Calculated results with some random noise added

crystal & symmetry & system & theory & remark & result \\
\hline
diamond cubic Si & - & pair made of a substitutional S impurity and interstitial Ni & approximate HSE06 & - & E$_{b}$ (positive = bound) for (S$_{Si}$–Ni$_{i}$)$^{+}$ from S$_{Si}^{+}$ + Ni$_{i}^{0}$ 0.23 eV \\
alpha-quartz SiO$_{2}$ & P3$_{2}$21, no. 154 & pair made of a C substitutional on O and interstitial H & approximate HSE06 & - & E$_{b}$ (positive = bound) for Fermi level in the middle of the gap 3.12 eV \\
HfZrO$_{4}$ (hafnium zirconium oxide) & Pc, no. 7 & pair made of a La substitutional on Zr and an Y substitutional on Zr, modeled as an ordered alloy & approximate HSE06 & the host may rearrange around La_Zr–Y_Zr(+1); the host may rearrange around La_Zr(+1) & E$_{b}$ (positive = bound) for (La$_{Zr}$–Y$_{Zr}$)$^{+}$ from La$_{Zr}^{+}$ + Y$_{Zr}^{0}$ 1.08 eV \\
monoclinic HfO2 & P21/c & Ca on Hf's site next to a vacancy of O & approximate HSE06 & the host may rearrange around Ca_Hf(0) & E$_{b}$ (positive = bound) for neutral pair from neutral constituents 7.18 eV \\
cubic Y2O3 & Ia-3 & Ge on Y's site next to N on O's site & approximate HSE06 & some electrons of Ge_Y–N_O(-3) may be the host's own; some electrons of Ge_Y(-2) may be the host's own & E$_{b}$ (positive = bound) for (Ge$_{Y}$–N$_{O}$)$^{3-}$ from Ge$_{Y}^{2-}$ + N$_{O}^{-}$ 0.01 eV \\
alpha-Al2O3 & R-3c & Si on Al's site next to interstitial H & approximate HSE06 & - & E$_{b}$ (positive = bound) for (Si$_{Al}$–H$_{i}$)$^{0}$ from Si$_{Al}^{+}$ + H$_{i}^{-}$ 0.53 eV \\
3C-SiC & F$\bar{4}$3m, no. 216 & pair made of a B substitutional on C and an O substitutional on C & approximate HSE06 & - & E$_{b}$ (positive = bound) for (B$_{C}$–O$_{C}$)$^{+}$ from B$_{C}^{-}$ + O$_{C}^{2+}$ 0.84 eV \\
wurtzite AlN & - & pair made of a Ca substitutional on Al and a Ge substitutional on Al & approximate HSE06 & - & E$_{b}$ (positive = bound) for (Ca$_{Al}$–Ge$_{Al}$)$^{2+}$ from Ca$_{Al}^{+}$ + Ge$_{Al}^{+}$ -0.17 eV \\
monoclinic ZrO$_{2}$ & - & pair made of a N substitutional on O and interstitial F & approximate HSE06 & N_O–F_i(+4) can rearrange into a lower defect; the host may rearrange around N_O–F_i(+4); N_O–F_i can rearrange into a lower defect; the host may rearrange around F_i(0); F_i can rearrange into a lower defect & E$_{b}$ (positive = bound) for (N$_{O}$–F$_{i}$)$^{4+}$ from N$_{O}^{4+}$ + F$_{i}^{0}$ 2.26 eV \\
hexagonal GaN & - & pair made of a C substitutional on Ga and a Sn substitutional on Ga & approximate HSE06 & - & E$_{b}$ (positive = bound) for (C$_{Ga}$–Sn$_{Ga}$)$^{0}$ from C$_{Ga}^{+}$ + Sn$_{Ga}^{+}$ + 2 e⁻ 1.68 eV \\